Read every value below as a machine-learned estimate of what the stated method would give, not as a calculation or measurement. Some random noise has been added.

We consider O at an interstitial site at the plane of contact between AuCu (relaxed from COD 9004223) and Si(100) (remark: an idealized interface), for which the surrogate r²SCAN interface segregation energy (referenced to the dopant inside the semiconductor, negative if the best interface site attracts it) is -0.5 eV.
According to surrogate r²SCAN, the energy of segregation (dopant at the optimal interface site minus dopant in the semiconductor) for the Hf_i defect at the junction of ZrGe2 and SiGe(100) (remark: an idealized interface) equals -2.7 eV.
What does surrogate r²SCAN give for the best-site segregation energy of an extra Nb atom between lattice sites at the interface of Ru on Ge(110) (remark: an idealized interface)? about -3.08 eV.
Estimated dopant segregation energy (positive if the dopant prefers the semiconductor interior to every interface site) for Bi occupying one Si site at the ZrSi2 (C49)/SiGe(110) interface (remark: an idealized interface) (surrogate r²SCAN): about -1.9 eV.
The surrogate r²SCAN minimum segregation energy (interface minus semiconductor interior, at the most favourable site) for substitutional Mg on the Si site at the SiGe(100) face beneath a layer of Ti0.8Si0.2O2 (remark: an idealized interface; a learned potential made the glass) is about -2.65 eV.
[surrogate r²SCAN] The segregation energy (minimum dopant energy over interface sites minus its energy within the semiconductor) for the H_i defect at an interface site in the TiB2/Si(111) stack (remark: an idealized interface) is -1.1 eV.
For an interstitial Ag atom at the interface of Si(110) with an overlayer of In (remark: an idealized interface), the interface segregation energy expected from surrogate r²SCAN is -2.8 eV.
Checked the surrogate r²SCAN bulk-to-interface transfer energy (dopant energy at the best interface site minus that in the semiconductor) for As occupying one Si site placed at the NbNi3-on-SiGe(100) interface (remark: an idealized interface) and got -0.8 eV.
